Estimated by a model fitted to DFT

At the ML-predicted DFT-HSE06 level, the Cd(Ga)-Ni(i) complex in monoclinic Ga2O3 shows a binding energy (positive if they attract) (Cd_Ga(-1) + Ni_i(0) → Cd_Ga–Ni_i(-1)) of 0.35 eV.